Machine-learning estimates, not calculations

Within ML-predicted r2SCAN+rVV10, CaZrO₃(010) (Pnma)/PbTiO₃(110) (Pm3̄m) is found to have a work of separation of 1.74 J/m².
I41/amd Zr9S2(001) on Cmcm TiSi2(010) was studied in ML-predicted r2SCAN+rVV10, where its work of separation equals 4.09 J/m².